Machine-learning estimates, not calculations

estimated HSE06 run on 4H-silicon carbide [P6_3mc], V(Si)–Nb(Si) (remark: shallow levels aren't counted) finished: transition level above valence band (-1/-2) = 2.24 eV
ML-estimated HSE06 run on orthorhombic hafnium oxide [Pca2_1], Ta(Hf)–Fe(Hf) (remark: shallow levels aren't counted) finished: transition level above valence band (-1/-2) = 5.02 eV
ML-predicted HSE06 run on aluminum nitride, Re(Al)–Mn(Al) finished: binding energy (positive if they attract) (Mn_Al(0) + Re_Al(+2) → Mn_Al–Re_Al(+2)) = 0.35 eV